# Estimates from a network trained on simulations for known or invented materials

Compound	Symmetry	Case	Theory	Remark	Result
tetragonal SrY2In3	P4/mmm	-	ML-hybrid DFT (HSE06)	-	predicted energy band gap 0.00 eV
triclinic RbNpH2Cl8	P-1	Cl–Rb antisite pair, charge: 0	ML-r2SCAN+rVV10	-	close anti-site pair energy 2.38 eV
tetragonal AuCuAl2S4	I-4	-	ML-r2SCAN, quasi-harmonic to first order	-	mean linear thermal expansion coefficient at 300 K from r2SCAN 8.4 ×10⁻⁶ K⁻¹
Ta3Y on an a-Al2O3 substrate	-	-	ML-DFT (r2SCAN)	a learned potential made the glass	work of separation W_sep without relaxation 3.16 J/m^2
cubic MgSrSb(331)	F-43m	-	ML-DFT (r2SCAN)	-	surface energy 0.36 J/m^2
NaInGeSe4	P21	(010) surface	ML-r2SCAN+rVV10	-	surface energy 0.29 J/m^2
melt-quenched amorphous Ga0.42Zn0.33Si0.25O1.46	-	-	ML-r2SCAN+rVV10	a learned potential made the glass	E_form -2.17 eV atom⁻¹
tetragonal NiCu5Tl2	P4/mmm	-	ML-DFT (r2SCAN)	-	predicted energy band gap 0.00 eV
P2SbSe	P-3m1	(11-21) surface	ML-r2SCAN+rVV10	-	surface energy 0.39 J/m^2
orthorhombic gallium antimonate	Imma	-	ML-DFT (r2SCAN)	-	ΔHf -1.73 eV atom⁻¹
Tb3Cu4Co2Pd2	Immm	(121) surface	an ML model of the study of adsorption in HSE06+D4 (starting from r2SCAN's structures)	-	E_ads(N) from HSE06+D4 -1.01 eV
orthorhombic Ti2PSn(001)	Cmcm	-	ML-DFT (PBEsol)	-	WF 4.41 eV
cubic NaPrTe2	Fd-3m	praseodymium-site magnesium	ML-r2SCAN+rVV10 with HSE06 band edges	further charges may be stable; 4f levels left out	(+/0) donor level above the valence band 0.17 eV
orthorhombic beryllium iodide	Ibam	temp. 300 K	ML-r2SCAN+rVV10	-	isotopically pure lattice thermal conductivity 1.49 W/mK
melt-quenched amorphous Ge0.26Te0.51Se0.23	-	-	ML-r2SCAN+rVV10	a learned potential made the glass	elastic modulus 18.4 GPa
tetragonal V5Rh4As	P4/mmm	-	ML-DFT (r2SCAN)	-	ΔHf -0.43 eV atom⁻¹
Ca3In2Si3O12 garnet	-	silicon-site phosphorus	ML-hybrid DFT (HSE06)	further charges may be stable	(+/0) donor level above the valence band 5.39 eV
monoclinic LuNbO4(110) covered by hexagonal Zr(10-11)	-	-	ML-r2SCAN+rVV10 with HSE06 band edges	this method failed a lab check	φBn 0.71 eV
monoclinic Ca8AgTi2	C2/m	-	ML-DFT (r2SCAN)	-	shear modulus of elasticity 12.2 GPa
tetragonal HgAl2SiSb4	I-42m	antimony on the silicon site	ML-r2SCAN+rVV10 with HSE06 band edges	further charges may be stable	(+/0) donor level above the valence band 0.90 eV
Ba2TiSe4	P21/m	(001) surface, from the bulk band edges	ML-r2SCAN+rVV10	-	VBM depth below vacuum 4.33 eV
tetragonal Rh3Zn2(201)	P4/mmm	-	ML-DFT (PBEsol)	-	WF 4.91 eV
orthorhombic Cs2NaCrAs2(211)	Ibam	-	ML-r2SCAN+rVV10	-	WF 2.23 eV
amorphous Si46Sc28Mg26 oxynitride with 39% N	-	-	ML-DFT (r2SCAN)	a learned potential made the glass	predicted band gap (tail states included) 3.08 eV